Surrogate-model predictions

Crystal & Symmetry & Case & Method & Remark & Result \\
\hline
monoclinic HfO2 & P21/c & nearest-neighbour configuration of a single Co interstitial and a single Ti atom replacing Hf & surrogate HSE06 & shallow levels aren't counted & E(+1/0) − E_VBM 3.42 eV \\
4H-SiC & - & Mg_Si substitutional defect and a single S atom replacing C on neighbouring sites & ML-HSE06 & - & binding energy (positive if they attract) (Mg_Si(-1) + S_C(+2) → Mg_Si–S_C(+1)) 1.86 eV \\